These calculated values have been blurred a little, so none is exact.

[approximate HSE06 (VASP, unrelaxed, k points: 2)] The shift of the electron barrier for P_Ge at film site 9 of the a-Ti0.62(Si,Ge)0.38/Si0.5Ge0.5 contact (9-fold Ti coordination, sample 1) is 0.14 eV.
Based on approximate r2SCAN (VASP, relaxed, k points: 4, spin orbit: False), the shift of the electron barrier for Sn for Si in plane 2 (site 1, with 1 Hf and 4 Si as neighbours) at a contact of amorphous Hf0.50Si0.50 on Si, sample 3 is estimated at 0.12 eV.
Q: What is the approximate r2SCAN (VASP, relaxed, k points: 4) shift of the electron barrier for Ga for Si in plane 1 (site 1, with 3 Ti, 2 Ge and 1 Si as neighbours) at a contact of amorphous Ti0.62(Si,Ge)0.38 on Si0.5Ge0.5, sample 3? A: -0.07 eV.
This section concerns the As-doped a-Ti0.50(Si,Ge)0.50/Si0.5Ge0.5 contact stack (sample 7, dopant substituted for Ge at site 3 of the amorphous film, local environment of 1 Ti and 3 Si), whose shift of the electron barrier in approximate r2SCAN (VASP, relaxed) is -0.1 eV.
Applied to substitutional Al on Si site 5 (6 Ti and 2 Si neighbors) in the film of the amorphous Ti0.50Si0.50/Si contact (sample 6), approximate HSE06+SOC gives the shift of the electron barrier as about 0.0 eV.
